According to ML-r2SCAN, the (1 0 0) surface plane of TaCoZn3N4 (space group Pnma) (from the bulk band edges) has a VBM depth below vacuum of 4.6 eV. At the ML-r2SCAN level, amorphous Zr71W29 oxynitride with 39% N (remark: a learned potential made the glass) shows an ε(0) of 25.